Compound & Space group & Case & Method & Remark & Result \\
\hline
tetragonal MgAl3(001) surface & P4/mmm, #123 & - & ML-RPBE & - & ΔE_N (RPBE) -0.7 eV \\
Sb6AsIr2O8 & P63/mcm & (11-22) surface & ML-r2SCAN & - & workfunction 4.4 eV \\
β-Al0.75In0.25GaO3/β-Al1.5In0.25Ga0.25O3 heterojunction, (010) orientation, at the in-plane lattice constant of β-Al0.75In0.5Ga0.75O3 & - & - & an ML model of a dielectric-dependent hybrid with spin–orbit coupling & this method failed a lab check & Ec(β-Al1.5In0.25Ga0.25O3) - Ec(β-Al0.75In0.25GaO3) 0.4 eV \\
rhombohedral YZr3Ru4 & R-3m, #166 & - & ML-r2SCAN & without LO-TO splitting & highest Γ-point phonon frequency 242 1/cm \\
trigonal Tl6Hf2O7 & P-3, #147 & neutral O vacancy, O-rich & ML-r²SCAN+rVV10 & - & energy of formation 4.6 eV \\
CoAl(110)/Hf-terminated SrHfO3(101) (orthorhombic perovskite structure) interface & - & - & ML-r²SCAN+rVV10 & this method failed a lab check & separation work 1.6 J/m2 \\
film of VN on InP(110) & - & - & ML-r2SCAN & - & interfacial energy 1.0 J/m2 \\
monoclinic CsNa7Ga8Br21Cl3 & P21/c, #14 & - & ML-r²SCAN+rVV10 & - & conduction-band effective mass 1.5 m_e \\